Estimated by a model fitted to DFT

| Compound | Theory | Remark | Interfacial work of separation [J m-2] |
|---|---|---|---|
| I41/amd Sn(101) on C2/c Y2GeO5(20-1) | ML-estimated r2SCAN+rVV10 | this method failed a lab check: work of separation | 0.55 |
| interface between In (101) and V-terminated 211 MAX-type V2AlC (0001) | ML-estimated r2SCAN+rVV10 | this method has passed no lab check, and failed one on pairs that react | 3.12 |
| hexagonal NiSb (10-10)/rhombohedral InF3 (01-12) interface | ML-estimated r2SCAN+rVV10 | this method failed a lab check: work of separation | 0.63 |
| face-centered cubic Pt (110)/cubic Mo3Ga (100) interface | ML-estimated r2SCAN+rVV10 | - | 5.7 |
| hexagonal AuSn (10-11)/trigonal ZrTe2 (0001) interface | ML-estimated r2SCAN+rVV10 | - | 0.67 |
| Pnma ZrPtGe(001) on C2/c MgGeO3(11-1) | ML-estimated r2SCAN+rVV10 | this method failed a lab check: work of separation | 1.92 |
| cubic LaS (100)/cubic YZn (110) interface | ML-estimated r2SCAN+rVV10 | - | 1.25 |
| tetragonal Zr2Si (211)/hexagonal YSi2 (10-11) interface | ML-estimated r2SCAN+rVV10 | - | 2.58 |
| B2 TbZn (111)/orthorhombic Cu2SnTe3 (010) interface | ML-estimated r2SCAN+rVV10 | - | 2.47 |
| tetragonal TiAlN2 (001) [rock salt (100)]/orthorhombic Ba2In2O5 (100) interface | ML-estimated r2SCAN+rVV10 | this method failed a lab check: work of separation | 2.57 |
| trigonal TiTe2 (0001)/hexagonal NbSi2 (0001) interface | ML-estimated r2SCAN+rVV10 | - | 0.99 |
| orthorhombic Ti6Ge5 (110)/hexagonal Re (10-10) interface | ML-estimated r2SCAN+rVV10 | - | 4.63 |
| hexagonal GaN (11-20)/orthorhombic K2SO4 (100) interface | ML-estimated r2SCAN+rVV10 | - | 0.58 |
| tetragonal WB (001)/rhombohedral Y6WO12 (01-12) interface | ML-estimated r2SCAN+rVV10 | this method failed a lab check: work of separation | 1.32 |
| P63/mmc Zr(10-10) on R-3 CaSnO3(01-12) | ML-estimated r2SCAN+rVV10 | this method failed a lab check: work of separation | 3.4 |
| F-43m GaN(110) on P-62m CaP(10-10) | ML-estimated r2SCAN+rVV10 | - | 1.77 |